Approximate values from a learned model for real and hypothetical materials.

We ran ML-r²SCAN on the interface between RuB₂ and CdSe(10-10) and found that its interfacial energy is 1.60 J/m2.

We ran ML-r²SCAN on the interface between WGe₂ and CdTe(001) and found that its interfacial energy is 1.37 J/m2.